Output of a DFT surrogate for materials that may not exist:

We ran ML-r2SCAN+rVV10 on monoclinic C10H12CuN2O8S2 (space group P2_1/c) and found that its predicted VBM–CBM gap is 1.73 eV.